Q: What does ML-r2SCAN+U give for tetragonal Bi4 Gd2 O9 (space group I4/m) (remark: without LO-TO splitting)?
A: The ω_max(Γ) is 613 cm^-1.

Q: What does ML-r²SCAN give for tetragonal Ca1 Mo1 Sr1 Te4 (space group P4/m) (remark: without LO-TO splitting)?
A: The ω_max(Γ) is 232 cm^-1.

Q: What does ML-r²SCAN give for orthorhombic La₂Zr₂O₇ (lanthanum zirconate) (space group Cmc2₁) (remark: without LO-TO splitting)?
A: The ω_max(Γ) is 754 cm^-1.

Q: What does ML-r²SCAN give for monoclinic Al6 C8 Tb3 (space group C2/c) (remark: without LO-TO splitting)?
A: The ω_max(Γ) is 1180 cm^-1.

Task: estimate the ML-r²SCAN result for hexagonal Cd2 Hg2 S3 Te1 (space group P6₃/m) (remark: without LO-TO splitting).
Answer: ω_max(Γ) 279 cm^-1

Q: What does ML-HSE06 give for orthorhombic O5 Sr1 Zr2 (space group Fddd) (remark: without LO-TO splitting)?
A: The ω_max(Γ) is 788 cm^-1.

Task: estimate the ML-r2SCAN+U result for orthorhombic Co1 Cr4 O18 Y5 (space group Cmmm) (remark: without LO-TO splitting).
Answer: ω_max(Γ) 778 cm^-1

Task: estimate the ML-r²SCAN result for orthorhombic K2 S5 Zn2 Zr1 (space group Cmcm) (remark: without LO-TO splitting).
Answer: ω_max(Γ) 367 cm^-1

Q: What does ML-r²SCAN give for cubic B16 Ba8 Cd7 Mg1 O40 (space group P2₁3) (remark: without LO-TO splitting)?
A: The ω_max(Γ) is 1428 cm^-1.

Q: What does ML-HSE06 give for orthorhombic Cs3 K2 Np9 O45 Pu6 (space group Pmn2₁) (remark: without LO-TO splitting)?
A: The ω_max(Γ) is 894 cm^-1.

Task: estimate the ML-r²SCAN result for orthorhombic Al2 Cu1 Ge4 P1 (space group Amm2) (remark: without LO-TO splitting).
Answer: ω_max(Γ) 395 cm^-1

Q: What does ML-r²SCAN give for orthorhombic NaPO₃ (sodium metaphosphate) (space group Pmc2₁) (remark: without LO-TO splitting)?
A: The ω_max(Γ) is 1308 cm^-1.

Q: What does ML-r²SCAN give for triclinic Lu3 O7 V1 (space group P-1) (remark: without LO-TO splitting)?
A: The ω_max(Γ) is 870 cm^-1.

Q: What does ML-r²SCAN give for monoclinic Cu1 H4 Mg1 O4 (space group P2₁/c) (remark: without LO-TO splitting)?
A: The ω_max(Γ) is 3775 cm^-1.

Q: What does ML-r²SCAN give for praseodymium gallium garnet (Pr₃Ga₅O₁₂) (remark: without LO-TO splitting)?
A: The ω_max(Γ) is 716 cm^-1.

Task: estimate the ML-r2SCAN+U result for hexagonal Bi1 Co1 O2 (space group P6₃/mmc) (remark: without LO-TO splitting).
Answer: ω_max(Γ) 582 cm^-1